Estimates, from a fitted model

Columns: ML-estimated elastic constant c11 [GPa]; ML-estimated bulk modulus B [GPa]; ML-estimated melting point T_m [K]
LaRu4Na12: 33.8 18.1 666
Al0.8Ni6.1304Ir0.1896W0.88: 301 218 1631
GaSn: 76 51 395
Ti0.45Mo0.55 [#229]: 275 179 2105
Sb4.6Mo3Se2.4 [#229]: 174 110 1509
HfFe0.17Al1.83: 221 126 1763
YB2RuRh2 [#139]: 378 228 2021
CeRh2Se2C: 186 109 1472
LaFeCo3B: 195 146 1478
MgGd2O4: 213 134 2325
Ar0.95V0.05 [#225]: 6.4 3.67 130
Au0.38Pd0.62Se2: 74 44.7 938
Mg0.3Cd0.7: 77 46.7 696